Predictions of a model fitted to DFT for materials that may not exist (not calculations):

LiSbB2O6 in #31, point defect Ge_B by ML-r2SCAN with HSE06 band edges (remark: further charges may be stable) -> (+1/0) donor level above the valence band 3.54 eV
V3NiPt4 in Pmmm by ML-r2SCAN meta-GGA -> ρ(300 K) 26.3 μΩ cm
P63mc BeO(11-20) on Pnnm In4Se3(010) by ML-r2SCAN+rVV10 with HSE06 band edges -> valence band discontinuity ΔEv (positive if higher in the film) -3.99 eV
LuSi in contact with InP(001) by ML-r2SCAN with HSE06 band edges (remark: this method failed a lab check) -> ΦBn 0.17 eV
Sn3Se2I2 in #12 by ML-HSE06 hybrid DFT -> estimated band gap 1.01 eV
amorphous P0.8As0.2O2.5 on GaN by ML-r2SCAN with hybrid band edges (remark: a learned potential made the glass; this method failed a lab check) -> conduction band discontinuity ΔEc (positive if higher in the insulator) 4.06 eV
Cu4Co3AlO8 in #194 by ML-r2SCAN+U -> bulk modulus K 200 GPa
selenium in hexagonal close-packed cobalt at 550 K by ML-r2SCAN meta-GGA -> Gibbs energy of GB segregation -0.72 eV